Neural-network predictions for possibly hypothetical materials (not simulated directly):

ML-DFT (PBEsol) gives SbIr4 in No. 194 a ρ(300 K) of 37.6 μΩ cm. ML-PBEsol+SOC predicts that TiGe in No. 225 has a ρ(300 K) of 30.3 μΩ cm. ML-DFT (r2SCAN) predicts that ScNi2Ge in No. 225 has a ρ(300 K) of 72 μΩ cm. ML-DFT (r2SCAN) predicts that Mn2Pd2Sb3 in No. 63 has a ρ(300 K) of 48 μΩ cm. ML-DFT (r2SCAN) gives V2Cr2C3 in No. 166 a ρ(300 K) of 41.7 μΩ cm. ML-PBEsol+SOC gives Nb2Te3 in No. 166 a ρ(300 K) of 132 μΩ cm. ML-DFT (r2SCAN) predicts that NiBi in P63/mmc has a ρ(300 K) of 10.2 μΩ cm. ML-DFT (r2SCAN) predicts that LaNiAs in No. 194 has a ρ(300 K) of 65 μΩ cm. ML-DFT (r2SCAN) predicts that BaGe2Al5 in No. 71 has a ρ(300 K) of 24.4 μΩ cm. ML-DFT (r2SCAN) predicts that La3Zn4Ge4 in No. 12 has a ρ(300 K) of 64 μΩ cm. ML-DFT (r2SCAN) gives SrCa2Cu8Sb9Pd4 in No. 187 a ρ(300 K) of 35.1 μΩ cm. ML-PBEsol+SOC predicts that Rb2Tl3Pd5Se5 in No. 2 has a ρ(300 K) of 165 μΩ cm.